Estimates for ideal, clean interfaces

1. chromium aluminum carbide (10-10)/BaNb4O6(001): ML-estimated r²SCAN+rVV10 work of separation 1.27 J/m²
2. titanium nitride (100)/KDyS2(10-14): ML-estimated r²SCAN+rVV10 (remark: this method failed a lab check: work of separation) work of separation 0.69 J/m²
3. lithium(110)/Nb5Ge3(211): ML-estimated r²SCAN+rVV10 work of separation 2.05 J/m²
4. thorium mononitride (100)/AlTi4N3(0001): ML-estimated r²SCAN+rVV10 work of separation 2.48 J/m²
5. NbGa3(112)/Ir2Si(010): ML-estimated r²SCAN+rVV10 work of separation 3.84 J/m²
6. silica(101) (I-42d)/titanium trisulfide (001): ML-estimated r²SCAN+rVV10 work of separation 0.64 J/m²
7. lanthanum vanadate (010)/rhombohedral barium titanate (11-20): ML-estimated r²SCAN+rVV10 work of separation 1.55 J/m²
8. C2/m Hf2Te(100) on I4/mmm NbGa3(112): ML-estimated r²SCAN+rVV10 work of separation 2.16 J/m²
9. platinum digermanide (101)/cubic germanium telluride (110): ML-estimated r²SCAN+rVV10 (remark: this method failed a lab check: work of separation) work of separation 1.12 J/m²
10. Pm-3m Ti3AlN(110) on I-42d ZnGeAs2(101): ML-estimated r²SCAN+rVV10 (remark: this method failed a lab check: work of separation) work of separation 3.05 J/m²
11. LiTl(111)/titanium trialuminide (112): ML-estimated r²SCAN+rVV10 work of separation 1.55 J/m²
12. molybdenum phosphide (10-11)/chromia(0001): ML-estimated r²SCAN+rVV10 (remark: this method failed a lab check: work of separation) work of separation 2.07 J/m²
13. copper cadmium germanium selenide (001)/magnesium germanide (111): ML-estimated r²SCAN+rVV10 work of separation 0.93 J/m²
14. Zr(0001) on Pd-ended PdCoO2(0001) (delafossite structure): ML-estimated r²SCAN+rVV10 (remark: this method has passed no lab check, and failed one on pairs that react) work of separation 5.9 J/m²
15. TbZn(110)/copper(100): ML-estimated r²SCAN+rVV10 work of separation 2.77 J/m²
16. tungsten disilicide (110)–magnesium(0001) interface: ML-estimated r²SCAN+rVV10 (remark: this method has passed no lab check, and failed one on pairs that react) work of separation 2.1 J/m²